Surrogate-model predictions

| Compound | Space group | System | Method | Remark | Result |
|---|---|---|---|---|---|
| alpha-quartz SiO2 | P3221 | complex of interstitial Be and S replacing O (Be_{i}–S_{O}) | surrogate HSE06 | - | binding energy (positive if they attract) (S_O(0) + Be_i(+2) → S_O–Be_i(+2)) 0.11 eV |
| bixbyite In2O3 | Ia-3 | F on O's site next to Si on O's site | ML-predicted HSE06 | shallow levels aren't counted | transition level above valence band (+7/+5) 1.01 eV |
| rhombohedral LaAlO3 | R-3c | complex of interstitial Cl and Cu replacing Al (Cl_{i}–Cu_{Al}) | ML-estimated HSE06 | - | binding energy (positive if they attract) (Cu_Al(-1) + Cl_i(+1) → Cu_Al–Cl_i(0)) 1.04 eV |
| ZnS | F-43m | F_{i} diffusion, zinc-blende, q = -1 | ML-r2SCAN | - | migration barrier 1.2 eV |
| monoclinic HfO2 | P21/c | complex of Ti replacing Hf and Nb replacing Hf (Ti_{Hf}–Nb_{Hf}) | ML-estimated HSE06 | - | binding energy (positive if they attract) (Nb_Hf(0) + Ti_Hf(-1) → Nb_Hf–Ti_Hf(-1)) 0.09 eV |
| YF3 | Pnma | F-vacancy-assisted migration of F-site As, orthorhombic, q = +1 | estimated HSE06 | - | migration barrier 1.28 eV |
| alpha-Al2O3 | R-3c | C on O's site next to Fe on Al's site | estimated HSE06 | - | binding energy (positive if they attract) (C_O(+2) + Fe_Al(0) → C_O–Fe_Al(+2)) 1.67 eV |
| zircon-type HfSiO4 | - | complex of interstitial vanadium and P replacing Si | ML-predicted HSE06 | shallow levels aren't counted | transition level above valence band (+3/+2) 3.06 eV |
| InGaZnO4 | P2/m | complex of interstitial Mn and Sr replacing Ga (Mn_{i}–Sr_{Ga}), ordered mixed crystal | ML-estimated HSE06 | shallow levels aren't counted | transition level above valence band (+3/+2) 0.64 eV |
| zinc-blende Si0.5Ge0.5 | - | complex of interstitial vanadium and Al replacing Ge, ordered mixed crystal | ML-HSE06 | - | binding energy (positive if they attract) (Fermi level at mid-gap) 0.7 eV |
| diamond cubic Si | Fd-3m | interstitial Cr next to interstitial Na | ML-estimated HSE06 | - | binding energy (positive if they attract) (between neutral defects) 0.3 eV |
| monoclinic ZrO2 | - | complex of Si replacing Zr and Al replacing Zr (Si_{Zr}–Al_{Zr}) | ML-HSE06 | shallow levels aren't counted | transition level above valence band (+1/0) 0.78 eV |
| 4H-SiC | - | complex of interstitial Mn and interstitial Cu (Mn_{i}–Cu_{i}) | surrogate HSE06 | - | binding energy (positive if they attract) (between neutral defects) 1.25 eV |
| zinc-blende GaP | F-43m | Si on Ga's site next to interstitial F | ML-predicted HSE06 | shallow levels aren't counted | transition level above valence band (+2/0) 0.02 eV |
| ZrSiO4 | I41/amd | complex of interstitial H and In replacing Zr (H_{i}–In_{Zr}) | ML-predicted HSE06 | - | binding energy (positive if they attract) (In_Zr(-1) + H_i(-1) → In_Zr–H_i(-2)) -0.29 eV |
| cubic CaF2 | - | complex of Zn replacing Ca and Sb replacing Ca (Zn_{Ca}–Sb_{Ca}) | ML-estimated HSE06 | - | binding energy (positive if they attract) (Sb_Ca(+1) + Zn_Ca(0) → Sb_Ca–Zn_Ca(+1)) 0.22 eV |
| zinc-blende AlAs | F-43m | interstitial As next to interstitial Ni | ML-estimated HSE06 | - | binding energy (positive if they attract) (As_i(+1) + Ni_i(+1) → As_i–Ni_i(+2)) 0.19 eV |
| Cu2O | Pn-3m | Ti on Cu's site next to a vacancy of O | surrogate HSE06 | shallow levels aren't counted | transition level above valence band (+1/0) 1.56 eV |
| cubic BAs | F-43m | Hf on B's site next to O on As's site | ML-HSE06 | shallow levels aren't counted | transition level above valence band (+2/+1) 0.02 eV |
| α-GaN | - | complex of W replacing Ga and Li replacing Ga (W_{Ga}–Li_{Ga}) | ML-HSE06 | shallow levels aren't counted | transition level above valence band (+1/0) 2.15 eV |
| wurtzite AlN | P63mc | complex of Fe replacing Al and Fe replacing Al (Fe_{Al}–Fe_{Al}) | ML-HSE06 | - | binding energy (positive if they attract) (Fe_Al(0) + Fe_Al(0) → Fe_Al–Fe_Al(0)) 0.2 eV |
| hexagonal La2O3 | P-3m1 | Br on O's site next to Ge on La's site | ML-predicted HSE06 | - | binding energy (positive if they attract) (Br_O(+1) + Ge_La(-3) → Br_O–Ge_La(-2)) 1.48 eV |
| beta-Si3N4 | - | complex of Ti replacing Si and In replacing Si (Ti_{Si}–In_{Si}) | ML-predicted HSE06 | - | binding energy (positive if they attract) (In_Si(-1) + Ti_Si(-2) → In_Si–Ti_Si(-3)) -0.99 eV |
| GaAs | F-43m | S migration by the interstitial mechanism, zinc-blende, charge -2 | ML-HSE06 | - | migration barrier 1.09 eV |
| zinc-blende CdTe | F-43m | Ga on Cd's site next to Mg on Cd's site | estimated HSE06 | - | binding energy (positive if they attract) (between neutral defects) 0.06 eV |
| HfZrO4 | Pc | Ta on Zr's site next to Y on Hf's site, an ordered alloy | surrogate HSE06 | shallow levels aren't counted | transition level above valence band (+1/0) 0.45 eV |
| bromellite (BeO) | - | complex of C replacing O and C replacing O (C_{O}–C_{O}) | surrogate HSE06 | shallow levels aren't counted | transition level above valence band (+1/0) 3.4 eV |
| 2H-WS2 | P63/mmc | Ca on W's site next to Ge on W's site | estimated HSE06 | shallow levels aren't counted | transition level above valence band (-1/-2) 0.59 eV |
| BN | F-43m | Cr_{i} diffusion, zinc-blende, q = +1 | ML-estimated r2SCAN | - | migration barrier 1.82 eV |
| cassiterite (SnO2) | - | complex of interstitial Cu and In replacing Sn (Cu_{i}–In_{Sn}) | surrogate HSE06 | shallow levels aren't counted | transition level above valence band (+1/0) 2.07 eV |
| zinc-blende ZnSe | F-43m | complex of Nb replacing Zn and In replacing Zn (Nb_{Zn}–In_{Zn}) | ML-estimated HSE06 | - | binding energy (positive if they attract) (In_Zn(+1) + Nb_Zn(0) → In_Zn–Nb_Zn(+1)) 0.13 eV |
| diamond-cubic Ge | - | complex of a native Ge interstitial and interstitial Fe (Ge_{i}–Fe_{i}) | ML-predicted HSE06 | - | binding energy (positive if they attract) (Fermi level at mid-gap) 0.7 eV |